Task: estimate the ML-r2SCAN+U result for C3H7MnNO7 (P212121).
Answer: energy offset ΔE to the next same-spin valence band 0.002 eV

Q: What does ML-r2SCAN+rVV10 give for S6Se2Ta3W (Imm2)?
A: The root-mean-square Fermi velocity is 2.75 ×10⁵ m/s.

Q: What does ML-r²SCAN give for Ga9Mg2Sn2Y2 (Cmcm)?
A: The lowest free-carrier plasma energy is 3.66 eV.

Q: What does ML-r²SCAN give for In4NiPt3Sr2 (P-4m2)?
A: The hyperbolic window width is 0.000 eV.